Output of a DFT surrogate for real and hypothetical materials

crystal	space group	functional	hole mass (along c) [m_e]
Ag1 Cu1 K4 P2	C2/m, #12	ML-r²SCAN+rVV10	2.35
Al1 B6 Ca6 Lu1 O18	R-3, #148	ML-r²SCAN	8.9
Cs1 In5 Se3 Te11	R-3m, #166	ML-r²SCAN+rVV10	4.2
Ag2 Cd1 Cl6 Sn1	R3, #146	ML-r²SCAN+rVV10	2.59
C1 Mg1 N2	I-42d, #122	ML-r²SCAN	2.13
BaTaNbO6	P3	ML-r²SCAN	4.9
B4 Ni7 O16 Te1	Pnnm, #58	ML-r²SCAN+U	9.0
Ba2 Ca1 Sb2	Cmc21, #36	ML-r²SCAN+rVV10	0.90
Ca1 Li6 Na4 Si13	C2/c, #15	ML-r²SCAN	0.53
ordered Ge0.5Sn0.5Te	P3m1, #156	ML-r²SCAN+rVV10	0.245
Be2 Ca3 Cl12 Co1	P2/m, #10	ML-r²SCAN+U+rVV10	5.6
CoSiO3	R-3	ML-r²SCAN+U	10.0
Cr1 F7 Te1	P42mc, #105	ML-r²SCAN+U+rVV10	14.1
Hf3 In2 Se4 Te7	P-1, #2	ML-r²SCAN+rVV10	1.88
Ba2CdZnO2S2	P3m1	ML-r²SCAN	6.2
Ag1 Br4 Sc1	P2/m, #10	ML-r²SCAN+rVV10	1.88